At the ML-r2SCAN+rVV10 and r2SCAN level, orthorhombic Cd<sub>4</sub>O<sub>3</sub>S (Pmn2<sub>1</sub>) shows a largest clamped film e31f of 1.25 C/m².

According to ML-r²SCAN, orthorhombic PdGeS (Pca2<sub>1</sub>) has a largest clamped film e31f of 0.44 C/m².

According to ML-r2SCAN+rVV10 and r2SCAN, tetragonal ordered Mg<sub>0.2</sub>Cd<sub>0.8</sub>Se (I-4) has a largest clamped film e31f of 0.254 C/m².

According to ML-r2SCAN+U and HSE06, ZnFeCr4O8 (Cm) has a largest clamped film e31f of 0.159 C/m².

At the ML-r²SCAN level, monoclinic Ca<sub>2</sub>NdAlO<sub>5</sub> (P2<sub>1</sub>) shows a largest clamped film e31f of 0.94 C/m².

At the ML-r²SCAN level, trigonal Pb<sub>3</sub>Mg<sub>3</sub>(TeS<sub>6</sub>)(PS<sub>4</sub>)<sub>2</sub> (P321) shows a largest clamped film e31f of 0.65 C/m².

According to ML-r²SCAN, MgGaInS4 (I-4) has a largest clamped film e31f of 0.301 C/m².

At the ML-r²SCAN level, orthorhombic cadmium sulfate (Pmn2<sub>1</sub>) shows a largest clamped film e31f of 0.90 C/m².

According to ML-r2SCAN+U and HSE06, K4LaPuF12 (P-62m) has a largest clamped film e31f of 0.277 C/m².

At the ML-r2SCAN+rVV10 and r2SCAN level, triclinic ordered W<sub>0.5</sub>Mo<sub>0.5</sub>S<sub>4</sub> (P1) shows a largest clamped film e31f of 0.083 C/m².

At the ML-r2SCAN+U and HSE06 level, MnSi(TaO4)2 (I-4m2) shows a largest clamped film e31f of 1.11 C/m².

At the ML-r2SCAN+U and HSE06 level, monoclinic Zr<sub>2</sub>V<sub>2</sub>Fe<sub>2</sub>O<sub>11</sub> (P2<sub>1</sub>) shows a largest clamped film e31f of 0.86 C/m².

According to ML-r2SCAN+rVV10 and r2SCAN, monoclinic SrAgAuGeS<sub>4</sub> (C2) has a largest clamped film e31f of 0.61 C/m².

According to ML-r²SCAN, SrZrSi3O9 (P-6c2) has a largest clamped film e31f of 0.120 C/m².

According to ML-r²SCAN, orthorhombic BaMg<sub>2</sub>CrN<sub>4</sub> (Pmn2<sub>1</sub>) has a largest clamped film e31f of 0.85 C/m².

At the ML-r2SCAN+rVV10 and r2SCAN level, tetragonal MgGa<sub>2</sub>Te<sub>4</sub> (I-4) shows a largest clamped film e31f of 0.103 C/m².

According to ML-r²SCAN, orthorhombic Zn<sub>8</sub>Hg<sub>4</sub>Te<sub>6</sub>Se<sub>3</sub>S<sub>3</sub> (Fmm2) has a largest clamped film e31f of 0.174 C/m².

At the ML-r²SCAN level, cubic La<sub>9</sub>Ag<sub>9</sub>Sb<sub>4</sub>P<sub>8</sub> (I-43d) shows a largest clamped film e31f of 0.222 C/m².

According to ML-r2SCAN+U and HSE06, tetragonal Zn<sub>2</sub>PtO<sub>4</sub> (P4<sub>1</sub>22) has a largest clamped film e31f of 0.0244 C/m².

According to ML-r2SCAN+rVV10 and r2SCAN, monoclinic boron oxide (P2<sub>1</sub>) has a largest clamped film e31f of 0.345 C/m².

At the ML-r²SCAN level, hexagonal Ca<sub>4</sub>Zn<sub>3</sub>F<sub>14</sub> (P-62m) shows a largest clamped film e31f of 0.77 C/m².

According to ML-r2SCAN+rVV10 and r2SCAN, monoclinic Mg<sub>2</sub>ZnHgSeO<sub>3</sub> (C2) has a largest clamped film e31f of 0.70 C/m².

At the ML-r²SCAN level, triclinic ordered TiZn<sub>4</sub>Te<sub>1.6</sub>S<sub>2.4</sub> (P1) shows a largest clamped film e31f of 0.157 C/m².